These calculated values have been blurred a little, so none is exact

## monoclinic HfO2 in P21/c, In on Hf's site next to interstitial F
approximate HSE06 results
remark: In_Hf–F_i can rearrange into a lower defect; F_i can rearrange into a lower defect
Eb for In_Hf⁻ + Fᵢ⁻ -> (In_Hf–Fᵢ)²⁻ (energy cost of separating the pair): -0.14 eV